Surrogate-model predictions

| Compound | Space group | System | Theory | Remark | Result |
|---|---|---|---|---|---|
| silicon | - | Pt on Si's site next to interstitial N | estimated HSE06 | - | binding energy for E_F pinned at mid-gap 1.47 eV |
| litharge-type SnO | - | +2 state of Mg in interstitial configuration | estimated r2SCAN | - | kinetic barrier to long-range diffusion 0.66 eV |
| BN | P63/mmc | Cr atom at an interstitial site with charge +1, hexagonal | ML-predicted r2SCAN | - | migration enthalpy 0.24 eV |
| zircon (ZrSiO4) | - | complex of iron replacing a silicon atom and strontium replacing a silicon atom | ML-HSE06 | - | binding energy (positive if they attract) (Fe_Si(-1) + Sr_Si(-2) → Fe_Si–Sr_Si(-3)) -0.44 eV |
| Rh | Fm-3m | vacancy-mediated Pd_Rh (V_Rh partner), fcc | ML-r2SCAN | - | migration barrier 1.8 eV |
| wurtzite GaN | - | Cd on Ga's site next to interstitial Mn | ML-estimated HSE06 | - | binding energy (positive if they attract) (between neutral defects) 2.78 eV |
| 4H-SiC | - | Co_C-V_C complex | ML-predicted HSE06 | shallow levels aren't counted | transition level above valence band (0/-1) 1.98 eV |
| rhombohedral perovskite LaAlO3 | - | Sc on La's site next to interstitial F | ML-estimated HSE06 | shallow levels aren't counted | transition level above valence band (+1/0) 0.63 eV |